Surrogate-model predictions

Within surrogate r2SCAN, diffusing Hf interstitials, q = +1 in zinc-blende InP is found to have a migration barrier of 1.53 eV.
Zr migration by the interstitial mechanism in Si (Fd-3m) (diamond-cubic, charge +1) was studied in ML-HSE06, where its long-range migration barrier equals 2.36 eV.
Within ML-estimated r2SCAN, migration of interstitial B in CdTe (F-43m) (zinc-blende, charge 0) is found to have a diffusion barrier of 0.73 eV.
Within ML-predicted r2SCAN meta-GGA, interstitial vanadium diffusion in carborundum (#186) (4H, q = 0) is found to have a migration barrier of 2.89 eV.
Within estimated r2SCAN, diffusing Sb interstitials, q = -1 in Sc2O3 (bixbyite) is found to have a rate-limiting migration barrier of 1.27 eV.
Within ML-predicted HSE06, As on interstitial sites in charge state +3 in ZrO2 (tetragonal) is found to have a migration barrier of 1.88 eV.
Zn_Ti + V_Ti complex [-6] in anatase TiO2 was studied in surrogate HSE06, where its migration barrier equals 2.12 eV.
Ti in interstitial configuration, q = +3 in HfO2 (Pca21) (polar orthorhombic) was studied in ML-estimated r2SCAN, where its migration barrier equals 2.72 eV.
Within ML-predicted HSE06, C atom at an interstitial site in charge state 0 in Al2O3 (corundum) is found to have a migration enthalpy of 2.95 eV.
Diffusing Lu interstitials in charge state +3 in SiO2 (P3221) (α-quartz) was studied in ML-HSE06, where its hopping barrier for long-range diffusion equals 0.79 eV.
Within surrogate r2SCAN, S on the O site paired with a O vacancy in charge state 0 in SnO2 (P42/mnm) (rutile) is found to have a migration barrier of 3.11 eV.
Co migration by the interstitial mechanism in Y2O3 (Ia-3) (bixbyite, charge +3) was studied in ML-estimated HSE06, where its hopping barrier for long-range diffusion equals 1.7 eV.
Diffusing Co interstitials, q = +1 in quartz-type GeO2 was studied in estimated r2SCAN, where its activation energy for migration equals 0.35 eV.
Interstitial Ru diffusion in Si2N2O (Cmc21) (orthorhombic, charge 0) was studied in estimated r2SCAN, where its diffusion barrier equals 0.72 eV.
Within ML-estimated HSE06, the +2 state of C on the O site paired with a O vacancy in MgO (Fm-3m) (rock-salt) is found to have a rate-limiting migration barrier of 2.88 eV.
As on Ag moving with a neighbouring V_Ag in Ag (Fm-3m) (fcc) was studied in estimated r2SCAN, where its long-range migration barrier equals 0.67 eV.
The Be interstitial in the +2 charge state in GaSb (zinc-blende) was studied in ML-estimated r2SCAN, where its kinetic barrier to long-range diffusion equals 0.57 eV.
Within surrogate r2SCAN, S in interstitial configuration [+1] in AlAs (F-43m) (zinc-blende) is found to have a long-range migration barrier of 1.26 eV.
Sb_i, q = +3 in MoS2 (bulk 2H) was studied in estimated r2SCAN, where its migration barrier equals 1.49 eV.
Se substituting O and migrating via a O vacancy in charge state +2 in ZnO (wurtzite) was studied in ML-r2SCAN, where its migration energy equals 1.77 eV.
H atom at an interstitial site, q = -1 in GaN (P63mc) (wurtzite) was studied in estimated r2SCAN, where its migration enthalpy equals 1.34 eV.